Cu₃Ta₆Si₄O₂₆ (F4̄3m) by ML-r2SCAN → ε∞ 4.55
YFeO₃ (yttrium orthoferrite) (Pnma) by ML-r2SCAN → electronic contribution to the dielectric constant from r2SCAN 5.65
Cs2TiO2S (Cmcm) by ML-r2SCAN and PBEsol+U → ε∞ 3.91
LaGaO₃ (lanthanum gallate) (Pnma) by ML-r2SCAN+U and HSE06 → ε∞ 4.34